Surrogate-model predictions

Within ML-estimated HSE06, Fe atom at an interstitial site [0] in HfO2 (monoclinic) is found to have a migration enthalpy of 2.33 eV.
The interstitial Ag atom, q = +2 in In2O3 (bixbyite) was studied in ML-predicted r2SCAN, where its migration barrier equals 0.77 eV.
The -4 state of Y-site Cd with an adjacent Y vacancy in YOF (rhombohedral) was studied in estimated r2SCAN, where its energy barrier for diffusion (excluding formation) equals 2.77 eV.
Interstitial Pt [+1] in Si2N2O in Cmc21 (orthorhombic) was studied in ML-r2SCAN, where its kinetic barrier to long-range diffusion equals 0.61 eV.
The +1 state of Pt atom at an interstitial site in zinc-blende ZnTe was studied in surrogate r2SCAN, where its long-range migration barrier equals 0.39 eV.
C-site Zn with an adjacent C vacancy in charge state +2 in 4H-SiC was studied in surrogate r2SCAN, where its migration barrier equals 4.23 eV.
Se in interstitial configuration, q = -2 in zinc-blende CdTe was studied in estimated r2SCAN, where its diffusion barrier equals 1.07 eV.
Within ML-predicted HSE06, interstitially diffusing Se in the 0 charge state in hafnon, HfSiO4 is found to have a migration barrier of 0.41 eV.
Br migration by the interstitial mechanism in Y3Al5O12 in Ia-3d (garnet, charge -1) was studied in estimated HSE06, where its migration barrier equals 1.02 eV.
Hf_int with charge +1 in BAs (zinc-blende) was studied in surrogate r2SCAN, where its migration barrier equals 2.76 eV.
Within surrogate r2SCAN, mobile interstitial Pt carrying total charge 0 in CaF2 (fluorite-type) is found to have a kinetic barrier to long-range diffusion of 0.97 eV.
Ge in interstitial configuration [+2] in SnO in P4/nmm (tetragonal) was studied in ML-estimated r2SCAN, where its activation energy for migration equals 0.99 eV.